Q: What does ML-r²SCAN+rVV10 give for the ordered K<sub>0.5</sub>Rb<sub>0.5</sub>Al<sub>3</sub>O<sub>2</sub>N<sub>2</sub> (010) surface (C222)?
A: The ionization energy is 1.3 eV.

Task: estimate the ML-r²SCAN+rVV10 result for the (110) surface of Te5O4F22 (I41/a).
Answer: ionization energy 10.3 eV

Q: What does ML-r²SCAN give for a (11-20) slab of YGa<sub>4</sub>S<sub>10</sub> (yttrium gallium sulfide) (P3)?
A: The ionization energy is 5.8 eV.

Q: What does ML-r²SCAN give for a (102) slab of Cs<sub>2</sub>RbYH<sub>6</sub> (cesium rubidium yttrium hydride) (P4/mmm)?
A: The ionization energy is 4.0 eV.

Task: estimate the ML-r²SCAN result for a (121) slab of ErScTe<sub>3</sub> (erbium scandium telluride) (Pnma) (remark: 4f levels left out).
Answer: ionization energy 5.3 eV

Q: What does ML-r²SCAN give for the LaTeI (0001) surface (R-3m)?
A: The ionization energy is 6.2 eV.

Task: estimate the ML-r²SCAN result for a (11-2) slab of Ge<sub>2</sub>O<sub>3</sub>(TeO<sub>3</sub>) (Cm).
Answer: ionization energy 7.1 eV

Task: estimate the ML-r²SCAN+rVV10 result for a (0001) slab of Ca<sub>9</sub>Bi<sub>2</sub>Se<sub>6</sub> (calcium bismuth selenide) (P-3m1).
Answer: ionization energy 3.3 eV

Task: estimate the ML-r²SCAN+rVV10 result for a (001) slab of Na<sub>2</sub>S<sub>5</sub> (sodium sulfide) (Pnma).
Answer: ionization energy 5.0 eV

Q: What does ML-r²SCAN give for the Zn<sub>5</sub>Se<sub>4</sub>F<sub>2</sub> (120) surface (Pmn2<sub>1</sub>)?
A: The ionization energy is 6.3 eV.

Q: What does ML-r²SCAN give for the orthorhombic AgNO<sub>3</sub> (001) surface?
A: The ionization energy is 6.7 eV.

Task: estimate the ML-r²SCAN+rVV10 result for a (101)-oriented surface of zinc aluminum phosphide (ZnAlP₃) (Pnn2, no. 34).
Answer: ionization energy 5.2 eV

Task: estimate the ML-r²SCAN result for the (10-1) surface of LaY3S6 (P21/m).
Answer: ionization energy 5.9 eV

Q: What does ML-r²SCAN give for the (11-1) surface of Ca2Te2O7 (Cm)?
A: The ionization energy is 6.0 eV.

Q: What does ML-r²SCAN give for a (112) slab of LiMgAlAs<sub>2</sub> (lithium magnesium aluminum arsenide) (I2<sub>1</sub>2<sub>1</sub>2<sub>1</sub>)?
A: The ionization energy is 5.0 eV.

Q: What does ML-r²SCAN give for the BaGeN<sub>2</sub> (10-10) surface (P6<sub>3</sub>/mmc)?
A: The ionization energy is 2.5 eV.

Task: estimate the ML-r²SCAN+rVV10 result for a (10-1) slab of Cs<sub>2</sub>LaInCl<sub>6</sub> (cesium lanthanum indium chloride) (P2<sub>1</sub>/c).
Answer: ionization energy 5.7 eV

Q: What does ML-r²SCAN give for the RbNa<sub>2</sub>BO<sub>3</sub> (021) surface (Pmmn)?
A: The ionization energy is 3.0 eV.

Task: estimate the ML-r²SCAN+rVV10 result for a (001) slab of Mn<sub>2</sub>CaSnTe<sub>4</sub> (manganese calcium tin telluride) (I-42m).
Answer: ionization energy 5.4 eV

Task: estimate the ML-r²SCAN+rVV10 result for a (232) slab of Al<sub>6</sub>F<sub>19</sub> (aluminum fluoride) (P1).
Answer: ionization energy 10.1 eV

Q: What does ML-r²SCAN+rVV10 give for the AuPS (100) surface (Pnma)?
A: The ionization energy is 5.0 eV.

Task: estimate the ML-r²SCAN+U result for a (11-20) slab of Sr<sub>3</sub>NiPtO<sub>6</sub> (strontium nickel platinum oxide) (R-3c).
Answer: ionization energy 3.0 eV

Task: estimate the ML-r²SCAN+rVV10 result for the (112) surface of BaY2ZnSe5 (I4/mcm).
Answer: ionization energy 5.6 eV

Task: estimate the ML-r²SCAN result for a (120) slab of InNbMoO<sub>7</sub> (indium niobium molybdenum oxide) (Pca2<sub>1</sub>).
Answer: ionization energy 7.6 eV

Q: What does ML-r²SCAN+rVV10 give for the CuPSe<sub>2</sub> (101) surface (Pbcn)?
A: The ionization energy is 4.9 eV.

Q: What does ML-r²SCAN give for a (101) slab of AgCuZrS<sub>3</sub> (silver copper zirconium sulfide) (Cmcm)?
A: The ionization energy is 5.4 eV.

Task: estimate the ML-r²SCAN+U result for the AgBa<sub>2</sub>IO<sub>6</sub> (110) surface (Pa-3).
Answer: ionization energy 5.3 eV

Task: estimate the ML-r²SCAN result for the ordered Ba<sub>0.125</sub>Ca<sub>0.875</sub>Mg<sub>2</sub>N<sub>2</sub> (0001) surface (P-3m1).
Answer: ionization energy 2.4 eV

Task: estimate the ML-r²SCAN result for the (01-12) surface of Mg4HgSe5 (R3m).
Answer: ionization energy 6.0 eV

Q: What does ML-r²SCAN give for the (010) surface of CaCo2O4 (P21/m)?
A: The ionization energy is 4.0 eV.

Q: What does ML-r²SCAN+rVV10 give for a (110) slab of ZnAl<sub>2</sub>Se<sub>4</sub> (zinc aluminum selenide) (I-42m)?
A: The ionization energy is 6.3 eV.

Task: estimate the ML-r²SCAN result for the Sr<sub>2</sub>NpO<sub>2</sub>N<sub>2</sub> (211) surface (I4/mmm).
Answer: ionization energy 2.9 eV